# Neural-network predictions (not simulated directly)

ML-r²SCAN gives the PdGe/N-terminated diamond(110) interface an interfacial energy of 5.07 J/m2.